crystal, symmetry, functional, result
Sn2Mn3Ge, P6/mmm, ML-DFT-r2SCAN, unscreened plasma frequency 4.1 eV
Ga2Cr5V, P-4m2, ML-DFT-r2SCAN, unscreened plasma frequency 2.7 eV
Ac6Tl2Zn3Hg, Amm2, "ML-r²SCAN, from the Fermi surface", mean plasma frequency 2.4 eV
AlCrGe, Fdd2, ML-DFT-r2SCAN, unscreened plasma frequency 2.6 eV